Approximate values from a learned model for materials that may not exist (not calculations):

Compound  Space group  Method  Electron polaron mass [m_e]
MnCuInS3  P212121  ML-r²SCAN  0.297
Sn3ZnLi2O8  P21  ML-r²SCAN  0.45